Estimated by a model fitted to DFT

Crystal	Space group	System	Functional	Result
bixbyite In2O3	#206	Ba incorporated on the In sublattice complexed with Si incorporated on the In sublattice	estimated hybrid DFT (HSE06)	pairing energy (Fermi level at the host's own trapped hole's level, energy released on pairing) 0.92 eV
monoclinic HfO2	#14	Nb incorporated on the Hf sublattice complexed with an interstitial K atom	estimated hybrid DFT (HSE06)	pairing energy (neutral defects, energy released on pairing) 1.57 eV
wurtzite GaN	P63mc	Al on Ga's site next to Se on N's site	ML-predicted hybrid DFT (HSE06)	pairing energy (Fermi energy at mid-gap, energy released on pairing) -0.09 eV
α-Al2O3	#167	Mo incorporated on the Al sublattice complexed with an interstitial Li atom	ML-predicted hybrid DFT (HSE06)	pairing energy (Fermi energy at mid-gap, energy released on pairing) -0.15 eV
α-quartz SiO2	#154	C incorporated on the O sublattice complexed with an interstitial Be atom	estimated hybrid DFT (HSE06)	pairing energy (C_{O}^- + Be_{i}^0 -> (C_{O}–Be_{i})^-, energy released on pairing) 2.58 eV
B4 ZnO	-	Al incorporated on the Zn sublattice complexed with Ti incorporated on the Zn sublattice	ML-predicted hybrid DFT (HSE06)	pairing energy (neutral defects, energy released on pairing) -0.54 eV
ZnGaInO4	#10	Ti incorporated on the Ga sublattice complexed with an interstitial Cr atom, ordered arrangement of the alloy atoms	estimated hybrid DFT (HSE06)	pairing energy (Fermi energy at mid-gap, energy released on pairing) -0.62 eV
wurtzite AlN	#186	As incorporated on the N sublattice complexed with Na incorporated on the Al sublattice	ML-estimated hybrid DFT (HSE06)	pairing energy (As_{N}^2+ + Na_{Al}^0 -> (As_{N}–Na_{Al})^2+, energy released on pairing) 4 eV
c-BAs	-	Hf incorporated on the B sublattice complexed with an interstitial Co atom	ML-hybrid DFT (HSE06)	pairing energy (Fermi energy at the valence band edge, energy released on pairing) -0.28 eV
tetragonal TiSrO3	#140	Lu incorporated on the Sr sublattice complexed with Se incorporated on the O sublattice	ML-hybrid DFT (HSE06)	pairing energy (Lu_{Sr}^+ + Se_{O}^0 -> (Lu_{Sr}–Se_{O})^+, energy released on pairing) 0.05 eV
C	Fd-3m	Mg on C's site next to Te on C's site	ML-hybrid DFT (HSE06)	pairing energy (Fermi energy at the conduction band edge, energy released on pairing) 2.16 eV
hexagonal BN	-	native B interstitial complexed with an interstitial vanadium atom	estimated hybrid DFT (HSE06)	pairing energy (B_{i}^+ + vanadium_{i}^+ -> (B_{i}–vanadium_{i})^2+, energy released on pairing) 0.5 eV